Estimates, from a fitted model

# ML-estimated average volume per atom [Å³]; ML-estimated room-temperature thermal conductivity [W/(m K)]; ML-estimated energy of formation [eV/atom]; ML-estimated T_m [kelvin]
Eu2B1.5Cr3.5ClO9 | 12.39 3.09 -2.72 1800
Cu3Mo3N (No. 227) | 12.46 7.8 -0.07 1500
Cd7Ag2P8I6 | 26.8 0.80 -0.33 900
Li4H14C2S4O17 | 9.96 1.10 -1.34 530
Ca3B2Rh7 | 15.18 27.0 -0.51 1600
K2OsOCl5 | 25.0 0.72 -1.46 650
CsRbH4SO5 | 14.89 0.65 -1.46 630
C22F13.96Cl0.04 | 12.45 3.16 -0.57 510
CsAu2 (No. 194) | 28.9 18.5 -0.29 1000
Ba2Ca2As2O | 26.9 1.10 -1.85 1700
SrCaLaBiO6 | 14.88 1.75 -2.71 2100
Ag2Sn7H8O4 | 16.28 11.7 -0.47 540
Ag3SbS4 | 23.6 0.487 -0.17 910
Yb7InNi4Si12 | 17.35 8.3 -0.71 1500
Co2SO3F4 | 12.08 2.43 -1.94 940
VCoO2N3F5 | 14.38 1.33 -1.52 500
NbBr2F6 (No. 12) | 18.98 1.18 -2.14 410
Y2ZnO4 | 14.17 6.1 -3.32 2200
Ca2CrP3O11 | 12.32 2.67 -2.84 1500
Cd2FO4Sb (No. 15) | 12.95 2.96 -1.70 1500
Cs2Mg0.15Hg0.85Sn3Se8 (No. 19) | 33.3 0.427 -0.71 880
K9GaH6N6 | 18.04 1.70 -0.35 720
SrCl2O6 (No. 15) | 15.30 1.68 -0.87 630
NaCr2H3O5 | 8.92 2.63 -1.79 1200